Pd4MgLa2P3 (Cmcm) by ML-r2SCAN -> ε″ (interband, 1 eV) 21.3